Estimates for ideal, clean interfaces

Fd-3m MgCu2(100) on P21 HfZrO4(001) [ferroelectric hafnia (100)] was studied in ML-estimated r2SCAN+rVV10 (remark: this method failed a lab check: work of separation), where its interfacial work of separation equals 1.64 J/m2.
InSbS3(001)/trigonal GeO2(10-11) was studied in ML-estimated r2SCAN+rVV10, where its interfacial work of separation equals 0.41 J/m2.
Within ML-estimated r2SCAN+rVV10, Im-3m Na(110) on I-42m Cu2ZnSiTe4(110) (remark: this method failed a lab check: work of separation) is found to have an interfacial work of separation of 0.96 J/m2.
Within ML-estimated r2SCAN+rVV10, Sn(100)/ZnSe(100) (remark: this method failed a lab check: work of separation) is found to have an interfacial work of separation of 0.52 J/m2.
Within ML-estimated r2SCAN+rVV10, MgTiO3(0001)/AlPO4(0001) is found to have an interfacial work of separation of 2.67 J/m2.
RhSi(111)/K2PdCl6(111) was studied in ML-estimated r2SCAN+rVV10 (remark: this method failed a lab check: work of separation), where its interfacial work of separation equals 1.48 J/m2.
Within ML-estimated r2SCAN+rVV10, Ta2C(0001)/ZrB12(111) is found to have an interfacial work of separation of 8.02 J/m2.
Within ML-estimated r2SCAN+rVV10, I4/mmm In(001) on Fm-3m YPo(100) is found to have an interfacial work of separation of 1.11 J/m2.
Within ML-estimated r2SCAN+rVV10, R-3c LaCuO3(10-14) on P-3m1 Er2O2Se(01-11) (remark: this method failed a lab check: work of separation) is found to have an interfacial work of separation of 1.16 J/m2.
TmMg(100)/RbF(100) was studied in ML-estimated r2SCAN+rVV10 (remark: this method failed a lab check: work of separation), where its interfacial work of separation equals 0.55 J/m2.
Y2Si2O7(111) covered by Mg(0001) was studied in ML-estimated r2SCAN+rVV10 (remark: this method failed a lab check: a work of adhesion's change between two substrates), where its interfacial work of separation equals 0.68 J/m2.
Within ML-estimated r2SCAN+rVV10, P63/mmc ZrNi3(10-10) on P63/mmc Ti(10-11) is found to have an interfacial work of separation of 4.86 J/m2.
Within ML-estimated r2SCAN+rVV10, SrTiO3(110)/Sc2Se3(001) is found to have an interfacial work of separation of 1.33 J/m2.
TaO2(100)/MgS(100) was studied in ML-estimated r2SCAN+rVV10 (remark: this method failed a lab check: work of separation), where its interfacial work of separation equals 0.47 J/m2.
Within ML-estimated r2SCAN+rVV10, Na(110)/ZrOS(110) (remark: this method failed a lab check: work of separation) is found to have an interfacial work of separation of 1.03 J/m2.
Within ML-estimated r2SCAN+rVV10, Au(111)/ThIr5(0001) is found to have an interfacial work of separation of 3.25 J/m2.
V3S(110)/KLaTe2(10-14) was studied in ML-estimated r2SCAN+rVV10 (remark: this method failed a lab check: work of separation), where its interfacial work of separation equals 0.92 J/m2.
Cr2AlC(0001)/Pd(100) was studied in ML-estimated r2SCAN+rVV10, where its interfacial work of separation equals 5.43 J/m2.
SrZn2P2(0001)/K2O(111) was studied in ML-estimated r2SCAN+rVV10, where its interfacial work of separation equals 0.37 J/m2.
Bi2Te2Se(0001)/SrMg2Bi2(0001) was studied in ML-estimated r2SCAN+rVV10, where its interfacial work of separation equals 0.36 J/m2.
Within ML-estimated r2SCAN+rVV10, YFeO3(110)/GdScO3(110) is found to have an interfacial work of separation of 3.96 J/m2.
MnPt(001)/ZrAl3(101) was studied in ML-estimated r2SCAN+rVV10, where its interfacial work of separation equals 3.45 J/m2.
Pnma LaFeO3(100) on P21/c Ca3WO6(010) was studied in ML-estimated r2SCAN+rVV10, where its interfacial work of separation equals 2.72 J/m2.
P41212 TeO2(100) on R-3m LaCuO2(01-12) was studied in ML-estimated r2SCAN+rVV10, where its interfacial work of separation equals 0.64 J/m2.